Neural-network predictions for materials that may not exist (not simulated directly)

Q: What does ML-r²SCAN+rVV10 give for Na4PbSn2Te6 in P21/c?
A: The hole density of states mass is 1.70 m_e.

Q: What does ML-HSE06 give for BaSc2AlInSe5S2 in Cc?
A: The refractive index is 2.47.

Task: estimate the ML-r2SCAN result for Sc3Al7Fe6Co in P4mm.
Answer: resistivity times mean free path 21.1 ×10⁻¹⁶ Ω m²

Task: estimate the ML-r2SCAN result for Gd3Ge2O8Cl in C2/c.
Answer: distance to the next valence band 0.000 eV

Q: What does ML-r2SCAN give for Na6(SO4)2ClF in P21/c?
A: The electron density of states mass is 0.55 m_e.

Task: estimate the ML-r2SCAN result for Y3CoSb7 in Amm2.
Answer: resistivity times mean free path along worst axis 112 ×10⁻¹⁶ Ω m²

Task: estimate the ML-r2SCAN result for CaPd4AlSn2 in R-3m.
Answer: sunlight absorbed by an opaque piece 34.7 %

Q: What does ML-r²SCAN+rVV10 give for an Al2GeMo3Se9S(010) slab in P2?
A: The predicted gap at face is 0.69 eV.